Read every value below as a machine-learned estimate of what the stated method would give, not as a calculation or measurement. Some random noise has been added.

What does ML-estimated HSE06 give for the neutral-pair binding energy of the nearest-neighbour pair of the Au interstitial and the Fe_i defect in HfO2 (Pca21)? 2.73 eV.
With the ML-estimated r2SCAN functional, the impurity-modified work of separation for TiN(001) in contact with rock salt-type MgO(110) across an interface containing 2.7 H atoms per square nanometre (remark: not checked against measurements) works out to about 0.9 J/m2.
Within ML-estimated r2SCAN, the interfacial segregation energy for the H interstitial sitting between the Rh2Ge film and the Si(001) surface (remark: an idealized interface) comes to -1.38 eV.
In the case of the Al_Ge substitutional defect with the Na-on-Si substitution as its nearest neighbour in SiGe, ordered as zinc blende (the real alloy is random), the neutral-pair binding energy from ML-estimated HSE06 is about 0.8 eV.
Method: ML-estimated HSE06; property: trapping energy (energy released when the neutral cluster binds one more neutral interstitial); structure: interstitial Ni held at a vacant site bordered by three Si in substitutional positions in germanium; value: about 3.7 eV.
Method: ML-estimated r2SCAN; property: interfacial work of separation; structure: the Zn(0001)-on-Ti-ended Ti5Si3(10-11) (Mn5Si3 structure) interface carrying N at a coverage of 0.38 ML (remark: not checked against measurements); value: 1.0 J/m2.
For the energy of segregation (dopant at the optimal interface site minus dopant in the semiconductor) of Bi occupying one Si site at the junction of Pt7Cu and SiGe(110) (remark: an idealized interface), ML-estimated r2SCAN yields about -1.2 eV.
For SiGe containing one Pd atom in place of a host Si atom and the Ca_Ge substitutional defect as nearest neighbours, we find the ML-estimated HSE06 pair binding energy (neutral charge states, negative if unbound) to be 2.1 eV.
What does ML-estimated r2SCAN give for the relaxed separation energy per unit area of Pt(111) in contact with IrO2(110) (rutile structure) across an interface containing F at an areal density of 5.0 nm^-2 (remark: not checked against measurements)? 0.8 J/m2.
The ML-estimated r2SCAN prediction for the segregation energy (best interface site versus semiconductor bulk, negative values favour pile-up) of Mo at an interstitial site at the buried interface of YZn3-covered Si(110) (remark: an idealized interface) is -2.2 eV.
In this work, the interface segregation energy (referenced to the dopant inside the semiconductor, negative if the best interface site attracts it) for the N_Ge substitutional defect placed at the Er3Si5-on-Ge(110) interface (remark: an idealized interface) at the ML-estimated r2SCAN level is about -2.65 eV.
[ML-estimated HSE06] The neutral-pair binding energy (positive when the pair is more stable than its separate neutral parts) for substitutional F on the S site and Co substituting for W side by side in monolayer WS2 is 2.6 eV.
